Calculated results with some random noise added

MgO [Fm-3m], complex of N replacing an O atom and a vacancy on the O site | approximate HSE06 | distance of the 0/-1 level below the conduction band: 2.31 eV
rutile SnO2 [P42/mnm], O vacancy next to a vacancy on the Sn site | approximate HSE06 (remark: v_O–v_Sn can rearrange into a lower defect) | transition level below conduction band (-1/-2): 0.77 eV
InGaZnO4 [P2/m], Sn substituting for Ga and Si on the Ga sublattice on neighbouring sites, an ordered alloy | approximate HSE06 (remark: at or just beyond a band edge in HSE06) | energy of the +2/0 transition below the conduction band bottom: -0.22 eV
monoclinic HfO2 [P21/c], substitutional S on the O site and C at a site normally held by O on neighbouring sites | approximate HSE06 (remark: the host may rearrange around C_O–S_O(+8); C_O–S_O(+8) may not be converged; C_O–S_O(+6) may not be converged; a level of C_O–S_O may be missing) | +8/+6 transition level relative to the CBM (downward): 5.3 eV